P213 RhSi(111) on P21/c LaTaO4(011) by ML-r2SCAN+rVV10 with HSE06 band edges (remark: this method failed a lab check) → Φ_Bn 1.19 eV
monoclinic CsTlCaO3 (space group No. 15) by ML-HSE → high-frequency dielectric constant ε_∞ 3.75
melt-quenched amorphous Sn0.47Ga0.31In0.22O1.735 by ML-r²SCAN (remark: a learned potential made the glass) → dielectric constant κ (static) 14.2
Fm-3m Rh(110) on Pnma GdAlO3(100) by ML-r2SCAN+rVV10 with HSE06 band edges (remark: this method failed a lab check; 4f levels left out) → Φ_Bn 3.43 eV